Estimates for ideal, clean interfaces

With ML-r2SCAN+rVV10, we obtain for MgTiO3(0001) [R-3] with a V2AlC(0001) [P6_3/mmc] overlayer (remark: this method failed a lab check: work of separation) a work of separation of 3.06 J/m². Calculations on Tl(10-11) [P6_3/mmc] with a Nb3Au(111) [Pm-3n] overlayer with ML-r2SCAN+rVV10 yield a work of separation of 2.04 J/m². With ML-r2SCAN+rVV10, we obtain for Sr3SiO(010) [Pnma] with a Pt(110) [Fm-3m] overlayer (remark: this method failed a lab check: work of separation) a work of separation of 2.57 J/m². With ML-r2SCAN+rVV10, we obtain for Zr2Ni(211) [I4/mcm] with a Pt6Si5(001) [P2_1/m] overlayer a work of separation of 4.21 J/m². With ML-r2SCAN+rVV10, we obtain for VB2(10-12) [P6/mmm] with a NdCd(110) [Pm-3m] overlayer a work of separation of 2.96 J/m². Calculations on the TiN(001)/V2C(111) (ζ-Fe2N type) interface with ML-r2SCAN+rVV10 (remark: this method has passed no lab check, and failed one on pairs that react) yield a work of separation of 3.03 J/m². Calculations on TaNi3(100) [Pmmn] with a MgAu(100) [Pm-3m] overlayer with ML-r2SCAN+rVV10 yield a work of separation of 2.99 J/m². With ML-r2SCAN+rVV10, we obtain for YCuO2(10-10) [P6_3/mmc] with a TlErS2(0001) [R-3m] overlayer a work of separation of 0.31 J/m². With ML-r2SCAN+rVV10, we obtain for Ba3P14(010) [P2_1/c] with a NbP(001) [I4_1md] overlayer (remark: this method failed a lab check: work of separation) a work of separation of 2.09 J/m². With ML-r2SCAN+rVV10, we obtain for CaCd2P2(0001) [P-3m1] with a Cs2O(0001) [R-3m] overlayer a work of separation of 0.36 J/m². With ML-r2SCAN+rVV10, we obtain for Hf3AlN(010) [Cmcm] with an Au(100) [Fm-3m] overlayer a work of separation of 4.3 J/m². With ML-r2SCAN+rVV10, we obtain for ZrSe3(001) [P2_1/m] with a LaRh2(100) [Fd-3m] overlayer (remark: this method failed a lab check: work of separation) a work of separation of 1.79 J/m². Calculations on CsS(010) [Immm] with a ScAl3(111) [Pm-3m] overlayer with ML-r2SCAN+rVV10 (remark: this method failed a lab check: work of separation) yield a work of separation of 1.02 J/m². Calculations on RuSb2(110) [Pnnm] with a BiFeO3(11-20) [R3c] overlayer with ML-r2SCAN+rVV10 yield a work of separation of 0.92 J/m². With ML-r2SCAN+rVV10, we obtain for BeTe(110) [F-43m] with a Mo3Ge(110) [Pm-3n] overlayer (remark: this method failed a lab check: work of separation) a work of separation of 2.13 J/m². Calculations on I4122 CdAs2(100) on Pnma SnSe(100) with ML-r2SCAN+rVV10 yield a work of separation of 0.59 J/m². With ML-r2SCAN+rVV10, we obtain for MgPd(110) [Pm-3m] with an Y4C5(010) [Pbam] overlayer a work of separation of 2.05 J/m². With ML-r2SCAN+rVV10, we obtain for Rh2P(111) [Fm-3m] with a Cu(111) [Fm-3m] overlayer a work of separation of 2.73 J/m². Calculations on Pnnm CrB4(001) on Pnma TlAgTe(100) with ML-r2SCAN+rVV10 (remark: this method failed a lab check: work of separation) yield a work of separation of 1.3 J/m². Calculations on MgPd(110) [Pm-3m] with a CoSi2(110) [Fm-3m] overlayer with ML-r2SCAN+rVV10 yield a work of separation of 2.8 J/m². Calculations on MgS(100) [Fm-3m] with a ZrGe(110) [Pnma] overlayer with ML-r2SCAN+rVV10 (remark: this method failed a lab check: work of separation) yield a work of separation of 0.68 J/m². With ML-r2SCAN+rVV10, we obtain for BAs(110) [F-43m] with a CaF2(110) [Fm-3m] overlayer a work of separation of 0.31 J/m². With ML-r2SCAN+rVV10, we obtain for Sc2C(0001) [P-3m1] with a CuAl2(101) [I4/mcm] overlayer a work of separation of 2.87 J/m². Calculations on C2/m CuAl(11-2) on Pm-3m Sr3SnO(110) with ML-r2SCAN+rVV10 yield a work of separation of 1.29 J/m².